| Formula | Space group | Method | Result |
|---|---|---|---|
| Sc2FeB6 | P6/mmm | ML-r2SCAN | daylight transmission at 10 nm thickness 27 % |
| CePd2Ta2 | P4/nmm | ML-r2SCAN | localised surface plasmon Q factor (−ε1/ε2) for 633 nm light 0.2 |
| SnIn4Fe3Ba2 | #115 | ML-r2SCAN | bulk resistivity × electron mean free path 34 ×10⁻¹⁶ Ω m² |
| AlIn3Tl4S8 | #9 | ML-r²SCAN+rVV10 | magnetization M 0.00 μB per atom |
| PH5CoTiO2Cl2 | #15 | ML-r²SCAN+U+rVV10 and HSE06 | IR intensity of the most intense mode 955 km/mol |
| HgF2 | Cmce | ML-r²SCAN+rVV10 | electron effective mass along c 0.4 mₑ |
| In3C2 | #164 | ML-r2SCAN | N(EF) 0.24 per eV per atom |
| CrGdSiO5 | #15 | ML-r2SCAN | maximum on-site magnetic moment 7 μ_B |